Learned estimates of DFT results.

PbZrO3–KNbO3 heterointerface, pseudomorphic on PbSnO3(001)
functional: an ML model of a dielectric-dependent hybrid + spin-orbit coupling
remark: this method failed a lab check
VBM of PbZrO3 relative to KNbO3: 0.6 eV